{"compound": "PbSnO₃/AgTaₓSb₁₋ₓO₃ (x = 0.25) heterojunction grown on KTa₀.₅Nb₀.₅O₃(001)", "method": "an ML model of a dielectric-dependent hybrid+SOC", "remark": "this method failed a lab check", "valence band offset ΔE_v (positive if lower in AgTa₀.₂₅Sb₀.₇₅O₃) [eV]": 0.02}
{"compound": "BaB₂O₄(112̄0)/CsF(100) heterojunction", "method": "ML-r²SCAN+rVV10 with HSE06 band edges", "valence band offset ΔE_v (positive if lower in CsF) [eV]": 1.22}